Approximate values: calculated results with some random noise added.

For As on N's site next to In on Ga's site in wurtzite GaN (P63mc), the approximate r2SCAN relative energy of the most stable configuration found at 4.54 Å separation (q = 0, closest pair set to zero) is about -0.24 eV.
The approximate r2SCAN number for the relative energy of the most stable configuration found at 3.64 Å separation (q = -2, closest pair set to zero) of the carbon–indium complex (C_{O}–In_{Ga}) in beta-gallium oxide (C2/m, No. 12) is 0.08 eV.
Question: For the boron–gallium complex (B_{Ga}–Ga_{As}) in zincblende gallium arsenide (F-43m, No. 216) (remark: B_Ga–Ga_As(-2) can rearrange into a lower defect; B_Ga–Ga_As can rearrange into a lower defect), what is the relative energy of the most stable configuration found at 4.7 Å separation (q = -2, closest pair set to zero) in approximate r2SCAN? Answer: 0.50 eV.
The approximate r2SCAN data give the relative energy of the most stable configuration found at 3.55 Å separation (q = +1, closest pair set to zero) for the germanium–sulfur complex (Ge_{Ga}–S_{O}) in beta-gallium oxide (C2/m, No. 12) as 0.1 eV.
Density functional theory with approximate r2SCAN puts the relative energy of the most stable configuration found at 4.56 Å separation (q = +1, closest pair set to zero) for the germanium–tantalum complex (Ge_{Zr}–Ta_{Zr}) in monoclinic zirconia at 0.4 eV.
As for the aluminum–chlorine complex (Al_{Si}–Cl_{C}) in 4H-silicon carbide, the relative energy of the most stable configuration found at 3.61 Å separation (q = +2, closest pair set to zero) with approximate r2SCAN comes out at 0.81 eV.
Approximate r2SCAN predicts the relative energy of the most stable configuration found at 3.74 Å separation (q = -3, closest pair set to zero) for As on N's site next to a vacancy of Ga in wurtzite GaN (P63mc) (remark: As_N–v_Ga can rearrange into a lower defect) to be about 1.6 eV.
With exchange and correlation described by approximate r2SCAN, the relative energy of the most stable configuration found at 3.56 Å separation (q = +1, closest pair set to zero) for the fluorine–yttrium complex (F_{O}–Y_{Al}) in sapphire (alumina) is 0.31 eV.
